Approximate values: calculated results with some random noise added.

With approximate r2SCAN+rVV10 with HSE06 band edges, the valence band lineup (bottom layer measured from the top layer) for 1L-BiClTe/1L-WSi$_2$N$_4$ (remark: this method failed a lab check: barrier for holes) is about 0.2 eV.
The approximate r2SCAN+rVV10 with HSE06 band edges value of the valence band lineup (bottom layer measured from the top layer) for 1L-tin disulfide/1L-hafnium nitride chloride (remark: this method failed a lab check: barrier for holes) is about 0.13 eV.
The approximate r2SCAN+rVV10 with HSE06 band edges value of the valence band lineup (bottom layer measured from the top layer) for 1L-SiH/1L-zirconium trisulfide (remark: this method failed a lab check: barrier for holes) is about -1.3 eV.
Here the valence band lineup (bottom layer measured from the top layer) for Mg(OH)2 on PbFI (remark: this method failed a lab check: barrier for holes) is given by approximate r2SCAN+rVV10 with HSE06 band edges as -1.12 eV.
For 1L-PtSeS/1L-bismuth oxybromide (remark: this method failed a lab check: barrier for holes), the valence band lineup (bottom layer measured from the top layer) expected from approximate r2SCAN+rVV10 with HSE06 band edges is -0.96 eV.
